Estimated by a model fitted to DFT

| Compound | Theory | Remark | Ideal work of separation (W_sep) [J/m^2] |
|---|---|---|---|
| MoSe₂(0001) (P6₃/mmc) with a Ni₃Si(111) (Pm3̄m) overlayer | estimated r²SCAN+rVV10 | this method failed a lab check: work of separation | 1.09 |
| CsGeI₃(112̄0) (R3m) with a SrHCl(001) (P4/nmm) overlayer | estimated r²SCAN+rVV10 | - | 0.17 |
| WB(001) (I4₁/amd) with a Nb₂Se₃(101̄) (P2₁/m) overlayer | estimated r²SCAN+rVV10 | - | 1.06 |
| Ba₂ZnBi₂(010) (Ibam) with a Rb₂TeCl₆(100) (Fm3̄m) overlayer | estimated r²SCAN+rVV10 | - | 0.31 |